Properties predicted by machine learning for known or invented materials (not first-principles results).

- cubic Hf6Mn4ZnAg4Te14 in No. 216, T = 300 K: ML-DFT-r2SCAN lattice thermal diffusivity 0.88 mm²/s
- hexagonal Ba7Be2Ag3P7 in No. 194, T = 300 K: ML-DFT-r2SCAN lattice thermal diffusivity 1.22 mm²/s
- monoclinic WPO4 in No. 13, T = 300 K: ML-r²SCAN+U lattice thermal diffusivity 4.0 mm²/s
- rhombohedral Sr2NCl in No. 166, T = 300 K: ML-DFT-r2SCAN lattice thermal diffusivity 2.42 mm²/s